Rough figures, taken from calculations and perturbed at random

When the W–N complex (WHf–NO) in ordered Hf0.5Zr0.5O2 (Pc) (long-range-ordered alloy) is calculated with approximate HSE06 (remark: a level of N_O–W_Hf may be missing), the transition level above valence band (+3/+1) is 1.56 eV.

When the Li–Al complex (LiGa–AlGa) in GaN is calculated with approximate HSE06, the transition level above valence band (-1/-2) is 0.86 eV.

When the Y–Sn complex (YHf–SnHf) in baddeleyite-type HfO2 is calculated with approximate HSE06, the transition level above valence band (-1/-3) is 4.78 eV.

We ran approximate HSE06 on Hf on Al's site next to O on N's site in wurtzite AlN (P63mc) and found that its transition level above valence band (0/-1) is 4.8 eV.